ML-r²SCAN with HSE06 band edges predicts that CuAl2 on top of Si (100) (remark: this method failed a lab check) has an electron injection barrier of 0.5 eV.
ML-r2SCAN predicts that SrPd4As6 [C2/c] has a bulk modulus B of 102 GPa.
ML-PBEsol predicts that the (21-30) Hf4SiB2N2 surface [P-6m2] has an E_vac − EF of 3.5 eV.
ML-r2SCAN predicts that an amorphous SiO2/HfO2 stack with an oxide layer whose cations are 50% aluminum and 50% scandium at a combined areal density of 3.6×10¹⁴ cm⁻² (remark: a learned potential made the glass; this method failed a lab check; the HfO2 is largely crystalline) has a ΔVT of -0.02 V.
ML-r²SCAN+rVV10 with HSE06 band edges gives Al on Ge's site in Ag2CdGeTe2Se2 [C2] (remark: further charges may be stable) a charge-state transition level (0/-) referenced to the VBM of 0.0 eV.
an ML model of a learned potential predicts that S45Ga24As18Si13 glass has a mass per unit volume of 3.1 g/cm^3.
ML-r²SCAN+U predicts that VNbO4 [P2/c] has a conduction-band effective mass of 3 m₀.
ML-r²SCAN+rVV10 predicts that the (110) Ir5As3Se3 surface [Pmm2] has a surface energy of 1.1 J/m2.
ML-r2SCAN predicts that O and Cd on each other's sites in BiCdSbO6 [P312] (charge: 0) has a defect formation energy E_form of a closely spaced antisite pair of 6.1 eV.
ML-RPBE predicts that the (101) MnPd surface [P4/mmm] has an Ead of O using RPBE of -0.1 eV.
ML-r²SCAN+rVV10 gives SiO2-TiO2-Sc2O3 glass (molar ratio 77.5:17.8:4.7) (remark: a learned potential made the glass) an elastic modulus (E) of 65 GPa.
ML-r²SCAN+U predicts that BaFe2(AsO4)2 [I4/m] has a hole effective mass mp* of 22 m₀.
ML-r2SCAN predicts that Y6MnGe2Se14 [P3] (remark: without LO-TO splitting) has a highest optical phonon frequency at Γ of 313 cm^-1.
ML-r²SCAN+rVV10 gives Tl3Sn3US8 [R-3m] a hole effective mass mp* of 0.8 m₀.
ML-r2SCAN predicts that SrMg3Ag4 [P4/mmm] has an intraband plasma frequency of 6.3 eV.
ML-r²SCAN with HSE06 band edges predicts that a missing O atom in Ca2TiSi8O20 [I422] (defect formation energy minimized over growth conditions) (remark: further charges may be stable) has a formation energy with the Fermi level at midgap of 0.8 eV.